{"formula": "FeCsTeO4BrCl", "sg": "Cmce", "xc": "ML-r²SCAN", "mean lattice thermal conductivity with one isotope of each element at 300 K by the Boltzmann equation in r2SCAN [W/(m K)]": 0.81}
{"formula": "CsNiBr3", "sg": "P63/mmc", "case": "at 300 K", "xc": "ML-r2SCAN+U+rVV10", "isotopically pure lattice thermal conductivity [W/(m K)]": 1.22}
{"formula": "Al2TeS2", "sg": "I4_1md", "case": "at 300 K", "xc": "ML-r²SCAN", "isotopically pure lattice thermal conductivity [W/(m K)]": 5.4}
{"formula": "Nd3YFe4O12", "sg": "C2", "case": "at 300 K", "xc": "ML-r2SCAN+U", "isotopically pure lattice thermal conductivity [W/(m K)]": 4.0}